Estimates from a network trained on simulations for real and hypothetical materials (not first-principles results)

With ML-HSE06 with spin-orbit coupling, we obtain for cubic CuGa8Al9Te18Se8 (F-43m) an estimated band gap of 1.44 eV.

Calculations on Al substituting for Ti in orthorhombic titanium oxide TiO2 (Pbca) (in the growth regime where the defect forms most readily) with ML-r2SCAN with HSE06 band edges (remark: further charges may be stable) yield a formation energy with Fermi level in mid gap of 0.52 eV.

Calculations on Al substituting for Be in tetragonal BeCu2SiSe4 (I-42m) (in the growth regime where the defect forms most readily) with ML-r2SCAN with HSE06 band edges (remark: further charges may be stable) yield a formation energy with Fermi level in mid gap of 0.86 eV.

Calculations on hexagonal Sr (10-11) on cubic LiZnN (110) with ML-r2SCAN+rVV10 (remark: this method failed a lab check) yield a work of separation of 1.30 J/m².

Calculations on amorphous Ti69Si31 oxide with ML-r2SCAN+rVV10 (remark: a learned potential made the glass) yield a density of 3.26 g/cm³.

Calculations on TlAg2AsS4 (P21/c) with ML-r2SCAN yield a shear modulus of 9.5 GPa.

With ML-r2SCAN, we obtain for the (111) surface of LuPt (Pm-3m) a work function of 3.35 eV.

Calculations on monoclinic Nb2Se (100)/rhombohedral CuInO2 (01-12) with ML-r2SCAN+rVV10 with HSE06 band edges (remark: this method failed a lab check) yield an electron barrier of 0.23 eV.